Machine-learning estimates, not calculations

P4/mbm Nb3B2(110) on P63/mmc MoSe2(0001) / ML-estimated r2SCAN+rVV10 (remark: this method failed a lab check: work of separation) / work of separation 1.65 J m⁻²
Fm-3m Ni(111) on P4/mmm MnPt(101) / ML-estimated r2SCAN+rVV10 / work of separation 3.92 J m⁻²
I-42m Cu2CdSnTe4(001) on I4/mcm Ba3TiS5(001) / ML-estimated r2SCAN+rVV10 / work of separation 0.72 J m⁻²
PaIr3(100) [Pm-3m] grown on GdSb(100) [Fm-3m] / ML-estimated r2SCAN+rVV10 / work of separation 3.47 J m⁻²
ScS(100) [Fm-3m] grown on CoGe(001) [C2/m] / ML-estimated r2SCAN+rVV10 / work of separation 2.54 J m⁻²
F-43m LuNiSb(110) on I-42d CuGaTe2(110) / ML-estimated r2SCAN+rVV10 / work of separation 1.81 J m⁻²
Pt(111) [Fm-3m] grown on ZnO2H2(001) [P212121] / ML-estimated r2SCAN+rVV10 (remark: this method failed a lab check: work of separation) / work of separation 1.37 J m⁻²
Sr2Ru3O10(10-1) [C2/m] grown on NbN(10-10) [P-6m2] / ML-estimated r2SCAN+rVV10 / work of separation 1.59 J m⁻²
CoSn2(101) [I4/mcm] grown on NdAlO3(11-20) [R-3c] / ML-estimated r2SCAN+rVV10 (remark: this method failed a lab check: work of separation) / work of separation 0.73 J m⁻²
interface between Al(001) and PdSi(011) / ML-estimated r2SCAN+rVV10 (remark: this method has passed no lab check, and failed one on pairs that react) / work of separation 2.25 J m⁻²
I-4 Ni3P(100) on Fm-3m Co2FeAl(100) / ML-estimated r2SCAN+rVV10 / work of separation 3.92 J m⁻²
interface between Hf(0001) and ScB2(10−11) / ML-estimated r2SCAN+rVV10 (remark: this method has passed no lab check, and failed one on pairs that react) / work of separation 3.4 J m⁻²
Im-3m Mo(110) on Im-3m Ir3Ge7(110) / ML-estimated r2SCAN+rVV10 / work of separation 3.84 J m⁻²
TiN(100) [Fm-3m] grown on VNi3(001) [I4/mmm] / ML-estimated r2SCAN+rVV10 / work of separation 3.16 J m⁻²
I4/mcm Nb5Si3(101) on Cmc21 Ge2ON2(110) / ML-estimated r2SCAN+rVV10 (remark: this method failed a lab check: work of separation) / work of separation 3.28 J m⁻²
P6/mmm ThNi2(10-10) on P63mc MgTe(10-10) / ML-estimated r2SCAN+rVV10 (remark: this method failed a lab check: work of separation) / work of separation 1.58 J m⁻²
Im-3m Na(110) on Cc Cu2SiS3(010) / ML-estimated r2SCAN+rVV10 (remark: this method failed a lab check: work of separation) / work of separation 1.19 J m⁻²
Pd7Se4(100) [P21212] grown on CdP2(100) [Pna21] / ML-estimated r2SCAN+rVV10 (remark: this method failed a lab check: work of separation) / work of separation 1.62 J m⁻²
LiGa(100) [Fd-3m] grown on SrTl(110) [Pm-3m] / ML-estimated r2SCAN+rVV10 / work of separation 1.27 J m⁻²
TiTe2(0001) [P-3m1] grown on Co(111) [Fm-3m] / ML-estimated r2SCAN+rVV10 / work of separation 1.3 J m⁻²
HoRh(110) [Pm-3m] grown on B6P(10-11) [R-3m] / ML-estimated r2SCAN+rVV10 (remark: this method failed a lab check: work of separation) / work of separation 3.32 J m⁻²
ZnGeP2(100) [I-42d] grown on BaO2(001) [I4/mmm] / ML-estimated r2SCAN+rVV10 / work of separation 1.06 J m⁻²
P63/mmc Ru(10-10) on Fm-3m HfB12(100) / ML-estimated r2SCAN+rVV10 / work of separation 5.05 J m⁻²
La2Zr2O7(110) [Fd-3m] grown on PbTi3O7(100) [P21/m] / ML-estimated r2SCAN+rVV10 / work of separation 1.35 J m⁻²
P6222 TaGe2(10-10) on Pm-3n V3Sb(100) / ML-estimated r2SCAN+rVV10 / work of separation 3.89 J m⁻²
MoB2(01-12) [R-3m] grown on CuBS2(110) [I-42d] / ML-estimated r2SCAN+rVV10 (remark: this method failed a lab check: work of separation) / work of separation 1.69 J m⁻²
P4/nmm BiOCl(001) on Fm-3m Li3Sb(110) / ML-estimated r2SCAN+rVV10 / work of separation 0.46 J m⁻²
P6/mmm MgB2(10-11) on Pa-3 PdAs2(111) / ML-estimated r2SCAN+rVV10 / work of separation 2.16 J m⁻²
La2O3(0001) [P-3m1] grown on ScAl3C3(0001) [P63/mmc] / ML-estimated r2SCAN+rVV10 / work of separation 1.81 J m⁻²
TbTe(100) [Fm-3m] grown on CdS(100) [F-43m] / ML-estimated r2SCAN+rVV10 (remark: this method failed a lab check: work of separation) / work of separation 1.13 J m⁻²
Co(110) [Fm-3m] grown on LaNi2(111) [Fd-3m] / ML-estimated r2SCAN+rVV10 / work of separation 2.93 J m⁻²
WN(10-12) [P-6m2] grown on ZrTe2(0001) [P-3m1] / ML-estimated r2SCAN+rVV10 / work of separation 1.35 J m⁻²